Machine-learning estimates, not calculations

Crystal, Theory, Remark, Ideal work of separation [J m⁻²]
cubic AgI (100) with an orthorhombic Pd2B (010) overlayer, estimated r2SCAN+rVV10, this method failed a lab check: work of separation, 1.2
orthorhombic Ni2Si (100) with a cubic Co (110) overlayer, estimated r2SCAN+rVV10, -, 4.5